Estimates for ideal, clean interfaces

ML-r2SCAN+rVV10 predicts that a tungsten diboride (0001)/tungsten diselenide (0001) junction (remark: this method failed a lab check: work of separation) has an interface separation energy of 1.12 J/m^2.
ML-r2SCAN+rVV10 gives P6/mmm LaCu2(0001) on P-3m1 SrMg2Sb2(10-11) (remark: this method failed a lab check: work of separation) an interface separation energy of 1.26 J/m^2.
ML-r2SCAN+rVV10 predicts that P6/mmm TaB2(0001) on Pm-3m TmIn3(111) has an interface separation energy of 3.61 J/m^2.
ML-r2SCAN+rVV10 predicts that a platinum manganese (110)/silver aluminum sulfide (101) junction (remark: this method failed a lab check: work of separation) has an interface separation energy of 1.6 J/m^2.
ML-r2SCAN+rVV10 predicts that Im-3m Na(111) on Fm-3m ZrB12(111) has an interface separation energy of 1.96 J/m^2.
ML-r2SCAN+rVV10 predicts that a Sc3InN(100)/Bi2Te2S(0001) junction (remark: this method failed a lab check: work of separation) has an interface separation energy of 1.76 J/m^2.
ML-r2SCAN+rVV10 predicts that an indium(101)/lead chlorofluoride (001) junction (remark: this method failed a lab check: work of separation) has an interface separation energy of 0.27 J/m^2.
ML-r2SCAN+rVV10 gives P6/mmm SrPd5(10-10) on P63mc PbI2(0001) [4H polytype] (remark: this method failed a lab check: work of separation) an interface separation energy of 0.8 J/m^2.
ML-r2SCAN+rVV10 predicts that a titanium diboride (10-11)/iridium(111) junction has an interface separation energy of 4.72 J/m^2.
ML-r2SCAN+rVV10 gives the lead(111)/Mo-terminated trimolybdenum silicide (110) interface (remark: this method has passed no lab check, and failed one on pairs that react) a work of interfacial separation per unit area of 2.52 J/m^2.
ML-r2SCAN+rVV10 gives a tantalum trisulfide (10-1)/Y4C5(010) junction an interface separation energy of 1.96 J/m^2.
ML-r2SCAN+rVV10 gives an indium bismuthide (001)/Ti5Al2C3(0001) junction an interface separation energy of 2.55 J/m^2.
ML-r2SCAN+rVV10 predicts that a δ-NbN(100)/ThRh3(110) junction has an interface separation energy of 3.21 J/m^2.
ML-r2SCAN+rVV10 gives Pnma Ni2Ge(101) on R-3 MgPdF6(01-12) (remark: this method failed a lab check: work of separation) an interface separation energy of 2.06 J/m^2.
ML-r2SCAN+rVV10 gives Pnma Ru2Si(010) on Pnma TiSi(110) an interface separation energy of 3.69 J/m^2.
ML-r2SCAN+rVV10 gives I4/mmm TiAl3(101) on Pmn21 Cu2MgSiS4(010) (remark: this method failed a lab check: work of separation) an interface separation energy of 1.46 J/m^2.